Calculated results with some random noise added

4H-SiC (P63mc), substitutional P on the Si sublattice paired with a C vacancy by approximate HSE06 -> reaction energy gain for P_Si(+1) + v_C(-1) → P_Si–v_C(0) 1.4 eV
θ-Al2O3, 1NN complex of a single Al vacancy with a single F atom replacing O by approximate HSE06 (remark: v_Al(+2) can rearrange into a lower defect; the host may rearrange around v_Al(+2)) -> pair binding energy for a Fermi level at the valence band's top -0.16 eV
silicon, aluminum substituting for silicon paired with a gallium atom occupying a silicon site by approximate HSE06 -> binding energy for E_F pinned at mid-gap -0.24 eV
crystalline InGaZnO4, with Ga and Zn ordered in rows, nearest-neighbour configuration of one Al atom in place of a host Zn atom and Sn substituting for Ga by approximate HSE06 -> binding energy of the pair in charge state +2 -0.15 eV
monoclinic HfO2, Sn on Hf's site next to a vacancy of Hf by approximate HSE06 (remark: the host may rearrange around Sn_Hf–v_Hf(-2); Sn_Hf–v_Hf can rearrange into a lower defect; the host may rearrange around v_Hf(-2)) -> binding energy associated with Sn_Hf(0) + v_Hf(-2) → Sn_Hf–v_Hf(-2) -0.07 eV
wurtzite AlN, B occupying one Al site directly beside one B atom in place of a host Al atom by approximate HSE06 -> binding energy with pair and constituents neutral 0.07 eV